cubic NiSi$_{2}$(111) deposited on tetragonal BaAl$_{2}$Te$_{4}$(100) by ML-r²SCAN+rVV10 (remark: this method failed a lab check) → work of separation 0.33 J/m²